Q: What does ML-HSE give for a Fe dopant on a Nb site (Fe_Nb) in scandium niobate [Pnc2, #30] (remark: further charges may be stable)?
A: The (1+/0) charge transition level above the VBM is 0.64 eV.